Estimates, from a fitted model

Table. ML-estimated θ_D [K].
Li0.8Na0.2Br: 240
Pb2V2Sb2OF2: 190
Sc1.31Al0.69O3: 730
B2CCo2Y: 530
As0.3Sb0.7: 220
CaPd2B1.55Ge0.45: 310
RhFe2As2: 320
Na4Ni2C: 270
Bi2Ni3O2: 180
Ta2TiMo: 290
CuCoLa0.1Mn0.9Ga (space group F-43m): 330
Ca2AsH7PbO9: 350
Mg2VIr5O2: 310
YbCo4O2: 340
CsP2: 160
Pd0.5Co0.5Sb2: 270